Machine-learning estimates, not calculations

1. PtSn (10-10) with an AlB2-type YSi2 (10-11) overlayer: estimated r²SCAN+rVV10 work of separation 1.57 J/m²
2. Rh2O3 (100) with a Bi2Te3 (0001) overlayer: estimated r²SCAN+rVV10 work of separation 0.97 J/m²
3. YZn (110) with a Zr5Si3 (10-10) overlayer: estimated r²SCAN+rVV10 work of separation 2.75 J/m²
4. ZrRh3 (100) with a V2AlC (0001) overlayer: estimated r²SCAN+rVV10 work of separation 5.67 J/m²
5. LaTaO4 (100) with a Pd4S (100) overlayer: estimated r²SCAN+rVV10 (remark: this method failed a lab check: work of separation) work of separation 1.18 J/m²
6. Ia-3 Dy2O3(110) on Ia-3 Ho2O3(110): estimated r²SCAN+rVV10 work of separation 2.81 J/m²
7. AlAs (110) with a CaMg2N2 (10-11) overlayer: estimated r²SCAN+rVV10 work of separation 0.73 J/m²
8. V2O5 (001) with a Pt (111) overlayer: estimated r²SCAN+rVV10 (remark: this method failed a lab check: work of separation) work of separation 0.73 J/m²
9. Ag2BaGeS4 (110) with a Cu2GeS3 (010) overlayer: estimated r²SCAN+rVV10 work of separation 0.79 J/m²
10. P-6m2 LiPd(10-11) on Fm-3m Ni(110): estimated r²SCAN+rVV10 work of separation 3.16 J/m²
11. TiAl3 (101) with a HfSiS (001) overlayer: estimated r²SCAN+rVV10 work of separation 1.4 J/m²
12. Au(111) on ZrC(001) (rock salt structure): estimated r²SCAN+rVV10 (remark: this method has passed no lab check, and failed one on pairs that react) work of separation 1.99 J/m²
13. PdGa (111) with a TaAs2 (10-1) overlayer: estimated r²SCAN+rVV10 work of separation 2.02 J/m²
14. Pm-3m RuAl(100) on Pnma PtSi(100): estimated r²SCAN+rVV10 work of separation 5.09 J/m²
15. Si (100) with a CuScO2 (11-20) overlayer: estimated r²SCAN+rVV10 work of separation 1.89 J/m²
16. ZrSiSe (001) with a PdGa (100) overlayer: estimated r²SCAN+rVV10 work of separation 0.89 J/m²
17. Li(110) on Ca-ended CaTiO3(010) (orthorhombic perovskite structure): estimated r²SCAN+rVV10 (remark: this method failed a lab check: a work of adhesion's change between two substrates) work of separation 1.02 J/m²
18. InGaO3 (0001) with an YGe3 (010) overlayer: estimated r²SCAN+rVV10 (remark: this method failed a lab check: work of separation) work of separation 2.41 J/m²
19. ScS (100) with a ZrB12 (100) overlayer: estimated r²SCAN+rVV10 work of separation 2.44 J/m²
20. MgTe (10-10) with a Sn2S3 (001) overlayer: estimated r²SCAN+rVV10 work of separation 0.27 J/m²
21. CoAl (110)–rhombohedral trifluoride-type AlF3 (01−12) interface: estimated r²SCAN+rVV10 (remark: this method failed a lab check: a work of adhesion's change between two substrates) work of separation 0.45 J/m²
22. Os (0001) with a Re (0001) overlayer: estimated r²SCAN+rVV10 work of separation 7.1 J/m²
23. LiH (100) with a HfSe3 (001) overlayer: estimated r²SCAN+rVV10 work of separation 0.41 J/m²
24. NaInS2 (10-11) with an AgYTe2 (001) overlayer: estimated r²SCAN+rVV10 work of separation 0.44 J/m²
25. KBiS2 (11-20) with a Nb (100) overlayer: estimated r²SCAN+rVV10 (remark: this method failed a lab check: work of separation) work of separation 2.38 J/m²
26. V5Si3 (110) with a FePt (100) overlayer: estimated r²SCAN+rVV10 work of separation 4.97 J/m²
27. Bi2TeO5 (100) with an orthorhombic BaTiO3 (010) overlayer: estimated r²SCAN+rVV10 work of separation 0.84 J/m²
28. ScSb (100) with a Fe (110) overlayer: estimated r²SCAN+rVV10 work of separation 2.37 J/m²
29. Zr2InN (10-10) with a Ti3Se4 (10-10) overlayer: estimated r²SCAN+rVV10 work of separation 1.09 J/m²